Approximate values: calculated results with some random noise added.

According to approximate HSE06, the binding energy (positive if they attract) (Al_Hf(0) + La_Hf(0) → Al_Hf–La_Hf(0)) for an Al substitutional on Hf paired with a La substitutional on Hf in polar orthorhombic HfO2 (Pca21, #29) (remark: the host may rearrange around Al_Hf–La_Hf(0)) equals 1.17 eV.
Evaluating the binding energy (positive if they attract) (Fermi level at mid-gap) for a S substitutional on N paired with a Zr substitutional on Al in wurtzite AlN with approximate HSE06 gives about -1.03 eV.
Note that the approximate PBE0 binding energy (positive if they attract) (C_O(+4) + N_O(-1) → C_O–N_O(+3)) for a C substitutional on O paired with a N substitutional on O in bixbyite In2O3 (Ia-3, #206) (remark: the host may rearrange around C_O(+4)) is about 3.5 eV.
Modelling a F substitutional on O paired with a Mg substitutional on Si in low quartz (SiO2) with approximate HSE06, one finds that the binding energy (positive if they attract) (F_O(+1) + Mg_Si(-1) → F_O–Mg_Si(0)) is about 2.86 eV.
Modelling a Sr substitutional on Hf paired with a W substitutional on Hf in monoclinic HfO2 with approximate HSE06, one finds that the binding energy (positive if they attract) (Fermi level at mid-gap) is 1.5 eV.
Approximate r²SCAN predicts the binding energy (positive if they attract) (As_Si(+1) + Sb_Si(+1) → As_Si–Sb_Si(+2)) for an As substitutional on Si paired with a Sb substitutional on Si in zinc-blende SiGe (F-43m, #216, an ordered alloy) to be -0.46 eV.
The value we adopt for the approximate HSE06 binding energy (positive if they attract) (Fermi level at the host's own trapped hole's level) of a Ba substitutional on Hf paired with a Mg substitutional on Hf in monoclinic HfO2 (P21/c, #14) (remark: the host may rearrange around Ba_Hf–Mg_Hf(0); the host may rearrange around Ba_Hf(+1); a lower state of Ba_Hf(+1) may be missing; the host may rearrange around Mg_Hf(+2)) is 0.4 eV.
Checked the approximate HSE06 binding energy (positive if they attract) (Mg_Hf(0) + Ta_Hf(+1) → Mg_Hf–Ta_Hf(+1)) for Mg on Hf's site next to Ta on Hf's site in HfO2 (Pca21) (remark: the host may rearrange around Mg_Hf–Ta_Hf(+1); the host may rearrange around Mg_Hf(0)) and got about 0.62 eV.
Checked the approximate r²SCAN binding energy (positive if they attract) (Ca_Al(-1) + Zr_Al(+1) → Ca_Al–Zr_Al(0)) for Ca on Al's site next to Zr on Al's site in α-Al2O3 (R-3c) and got about 0.70 eV.
The approximate PBE0 functional places the binding energy (positive if they attract) (Sc_Hf(-1) + Ti_Hf(-1) → Sc_Hf–Ti_Hf(-2)) for a Sc substitutional on Hf paired with a Ti substitutional on Hf in monoclinic HfO2 at about -0.51 eV.
The approximate PBE0 functional places the binding energy (positive if they attract) (Mg_Al(-1) + v_Al(-3) → Mg_Al–v_Al(-4)) for Mg on Al's site next to a vacancy of Al in wurtzite AlN (P63mc) (remark: Mg_Al–v_Al(-4) may not be converged; Mg_Al–v_Al can rearrange into a lower defect; v_Al can rearrange into a lower defect) at -1.24 eV.
